# Neural-network predictions (not calculations)

compound  space group  functional  reflectance at the local minimum of the reflection spectrum [%]
TiHfNbRh  #216  ML-r2SCAN  52.4